Machine-learning estimates, not calculations

Task: estimate the ML-HSE06 result for a Sn_{Zn}-Ta_{Ga} pair in InGaZnO4 (P2/m, no. 10) (an ordered alloy).
Answer: binding energy for neutral pair from neutral constituents (energy released on pairing) -0.24 eV

Q: What does surrogate HSE06 give for Fe on Hf's site next to Sc on Hf's site in HfO2 (Pca21)?
A: The binding energy for (Fe_{Hf}–Sc_{Hf}) (q = -3) from Fe_{Hf} (q = -2) + Sc_{Hf} (q = -1) (energy released on pairing) is -0.26 eV.

Q: What does ML-HSE06 give for a La_{Si}-Ta_{Hf} pair in zircon-type HfSiO4?
A: The binding energy for (La_{Si}–Ta_{Hf}) (q = -2) from La_{Si} (q = -1) + Ta_{Hf} (q = -1) (energy released on pairing) is 0.17 eV.

Q: What does surrogate HSE06 give for a B_{Al}-Nb_{Al} pair in wurtzite AlN?
A: The binding energy for neutral pair from neutral constituents (energy released on pairing) is 0.41 eV.

Task: estimate the surrogate HSE06 result for a Hf_{Zr}-La_{Hf} pair in HfZrO4 (Pc, no. 7) (an ordered alloy).
Answer: binding energy for (Hf_{Zr}–La_{Hf}) (q = +1) from Hf_{Zr} (q = 0) + La_{Hf} (q = +1) (energy released on pairing) 0.13 eV

Q: What does ML-predicted HSE06 give for La on In's site next to interstitial Cl in bixbyite In2O3 (Ia-3)?
A: The binding energy for neutral pair from neutral constituents (energy released on pairing) is 0.28 eV.

Task: estimate the ML-estimated HSE06 result for C on Cu's site next to interstitial F in Cu2O (Pn-3m).
Answer: binding energy for (C_{Cu}–F_{i}) (q = 0) from C_{Cu} (q = +1) + F_{i} (q = -1) (energy released on pairing) 1.46 eV

Task: estimate the estimated HSE06 result for Ag on Si's site next to a vacancy of Si in diamond cubic Si (Fd-3m).
Answer: binding energy for (Ag_{Si}–Va_{Si}) (q = 0) from Ag_{Si} (q = 0) + Va_{Si} (q = 0) (energy released on pairing) 3.02 eV